Estimated by a model fitted to DFT

{"compound": "Pd3Te2(110) on SnS(100)", "method": "ML-predicted r²SCAN+rVV10", "remark": "this method failed a lab check: work of separation", "ideal work of separation [J/m2]": 0.66}